Estimated by a model fitted to DFT

When interstitial Cr next to interstitial H in diamond cubic Si [Fd-3m] is calculated with surrogate DFT-HSE06, the binding energy (positive if they attract) (Cr_i(+1) + H_i(-1) → Cr_i–H_i(0)) is 1.61 eV.
We ran ML-predicted DFT-HSE06 on Sn on In's site next to interstitial F in zinc-blende InP [F-43m] and found that its binding energy (positive if they attract) (Sn_In(+1) + F_i(-1) → Sn_In–F_i(0)) is 0.42 eV.
We ran surrogate DFT-HSE06 on Ge on Si's site next to interstitial C in α-quartz SiO2 [P3221] and found that its binding energy (positive if they attract) (Fermi level at the conduction band's bottom) is 0.4 eV.
When a H interstitial defect next to a Ta atom occupying a C lattice site in 4H-silicon carbide is calculated with estimated DFT-HSE06, the binding energy (positive if they attract) (Fermi level at the conduction band's bottom) is 0.89 eV.
When a H interstitial defect next to a Si atom occupying an O lattice site in monoclinic hafnium dioxide [#14] is calculated with ML-predicted DFT-HSE06, the binding energy (positive if they attract) (Si_O(-2) + H_i(+1) → Si_O–H_i(-1)) is 1.78 eV.
When a Si atom occupying a Ga lattice site next to a Se atom occupying an As lattice site in CuAu-I ordered In₀.₅Ga₀.₅As [#115] (an ordered alloy) is calculated with ML-estimated DFT-HSE06, the binding energy (positive if they attract) (between neutral defects) is -0.44 eV.
When a Bi atom occupying a Ge lattice site next to a B atom occupying a Si lattice site in zincblende Si₀.₅Ge₀.₅ [#216] (an ordered alloy) is calculated with ML-DFT-HSE06, the binding energy (positive if they attract) (Fermi level at mid-gap) is 0.56 eV.
When a Fe interstitial defect next to a Ga atom occupying an O lattice site in wurtzite zinc(II) oxide [#186] is calculated with ML-predicted DFT-HSE06, the binding energy (positive if they attract) (Ga_O(-1) + Fe_i(+1) → Ga_O–Fe_i(0)) is 1.24 eV.
We ran ML-DFT-HSE06 on In on Hf's site next to Li on Hf's site in HfZrO4 [Pc] (an ordered alloy) and found that its binding energy (positive if they attract) (In_Hf(-1) + Li_Hf(-3) → In_Hf–Li_Hf(-4)) is -0.32 eV.
We ran estimated DFT-HSE06 on F on Se's site next to Ga on W's site in 2H-WSe2 [P63/mmc] and found that its binding energy (positive if they attract) (F_Se(0) + Ga_W(-2) → F_Se–Ga_W(-2)) is 1.74 eV.
When a Cl interstitial defect next to a Ca atom occupying a Ga lattice site in beta-gallia is calculated with ML-DFT-HSE06, the binding energy (positive if they attract) (Ca_Ga(0) + Cl_i(+1) → Ca_Ga–Cl_i(+1)) is 0.67 eV.
We ran ML-predicted DFT-HSE06 on a Fe interstitial defect next to a Ca atom occupying a La lattice site in A-lanthanum(III) oxide and found that its binding energy (positive if they attract) (Fermi level at the conduction band's bottom) is 0.08 eV.